rhombohedral PbZrO3 (R3c, rhombohedral) was studied in ML-r²SCAN (remark: without LO-TO splitting), where its highest phonon wavenumber at q = 0 (without LO–TO splitting) equals 758 cm⁻¹.
ZnSe0.875Te0.125/GaAs on GaAs(001) was studied in ML-HSE06 + SOC (remark: this method failed a lab check), where its valence-band edge of ZnSe0.875Te0.125 above that of GaAs equals -0.64 eV.
Within ML-r²SCAN+rVV10, amorphous Ta85Fe12Al3 oxide (remark: a learned potential made the glass) is found to have a density of 7.28 g/cm³.
ordered Mg0.5Zn0.5Te(110) (I-42d, tetragonal) was studied in ML-r²SCAN+rVV10, where its surface energy σ equals 0.45 J/m2.
Within ML-r²SCAN+rVV10 with HSE06 band edges, Ia-3 La2O3(110) on P63/mmc WSe2(0001), fit 2 is found to have a valence-band edge of La2O3 above that of WSe2 of -0.48 eV.
Within ML-r²SCAN, a-B0.75Mg0.25O1.375 (remark: a learned potential made the glass) is found to have a static k value of 5.19.
Within ML-HSE06 + SOC, the zinc telluride/In0.9375Ga0.0625As0.1875P0.8125 heterojunction grown on AlP0.0625Sb0.9375(001) (remark: this method failed a lab check) is found to have a valence-band edge of ZnTe above that of In0.9375Ga0.0625As0.1875P0.8125 of 0.08 eV.
Within ML-r²SCAN+rVV10, amorphous Hf57Ti39P4 oxide (remark: a learned potential made the glass) is found to have a per-atom formation energy of -3.51 eV per atom.
nickel monoaluminide (110) in contact with baryte-type barium sulfate (001) was studied in ML-r²SCAN+rVV10 with HSE06 band edges, where its n-type Schottky barrier height equals 3.85 eV.
Within ML-r²SCAN, CoNi7B8 (Cmm2, orthorhombic) is found to have an estimated E_g of 0.00 eV.
Within ML-r²SCAN+rVV10, MnSb2Te4(001) (C2/m, monoclinic) is found to have a surface energy σ of 0.20 J/m2.
amorphous Fe81Si9B10 was studied in ML-r²SCAN (remark: a learned potential made the glass; the modulus is about 15% above a fully relaxed glass's), where its modulus of elasticity equals 158 GPa.
ordered MgSe0.6S0.4 (Immm, orthorhombic) was studied in ML-r²SCAN+rVV10, where its enthalpy of formation equals -1.55 eV per atom.
Within an ML model of a dielectric-dependent hybrid + SOC, the β-AlGaO3/β-Ga2O3 heterojunction grown on β-Al0.25In0.25Ga1.5O3(010) (remark: this method failed a lab check) is found to have a conduction-band edge of β-Ga2O3 above that of β-AlGaO3 of -1.05 eV.
Within ML-HSE06 + SOC, the Al0.9375Ga0.0625As/ZnS0.875Te0.125 heterojunction grown on AlAs0.875P0.125(001) (remark: this method failed a lab check) is found to have a conduction-band edge of ZnS0.875Te0.125 above that of Al0.9375Ga0.0625As of -0.11 eV.
The (20-1) surface of Gd2MoO2 (C2/m) was studied in ML-r²SCAN, where its work function equals 2.67 eV.
ML gallium(II) sulfide in contact with copper(110) was studied in ML-r²SCAN+rVV10, where its unrelaxed work of separation W_sep equals 0.75 J/m2.
Within ML-r²SCAN on a learned potential's paths, platinum diffusing interstitially in Ni3Pt2 (R-3m, rhombohedral) (path: the easiest) is found to have a barrier height for migration of 0.71 eV.
Within ML-r²SCAN with HSE06's shift, a-Ga49Sb10Se41 (remark: a learned potential made the glass; this method failed a lab check) is found to have an estimated E_g (Tauc) of 1.04 eV.
niobium diarsenide (10-1)/hafnium diselenide (0001) was studied in ML-r²SCAN+rVV10 with HSE06 band edges (remark: this method failed a lab check), where its n-type Schottky barrier height equals 0.32 eV.
Within ML-r²SCAN, the (20-21) surface of MgNi6As4 (P-62m) is found to have a surface energy σ of 0.91 J/m2.
Within ML-HSE06 + SOC, the In0.125Al0.625Ga0.25N/gallium nitride heterojunction grown on GaN(0001) (remark: this method failed a lab check) is found to have a conduction-band edge of GaN above that of In0.125Al0.625Ga0.25N of -0.32 eV.
Zn6RhGa2 (P21/c, monoclinic) was studied in ML-r²SCAN, where its enthalpy of formation equals -0.14 eV per atom.
amorphous Si95Sr5 oxynitride with 33% N was studied in ML-r²SCAN (remark: a learned potential made the glass), where its ΔE_form equals -2.22 eV per atom.